Al10V3Ir15Ru2 (P63mc)
functional: ML-DFT (r2SCAN)
longitudinal sound velocity: 5.51 km s⁻¹

Zr3NiB3 (Cmcm)
functional: ML-DFT (r2SCAN)
longitudinal sound velocity: 7.34 km s⁻¹